Estimates, from a fitted model

compound | ML-estimated Young's modulus [GPa]
HfIn3 124
SmV2 54
Ca2.93Eu1.07In3Ge4 67
CeO6 40.7
MnFe1.68Cu0.32Ge 184
Ti0.98Yb0.02C0.98 451
Na9CrPd3F18 56
O2NiGd 130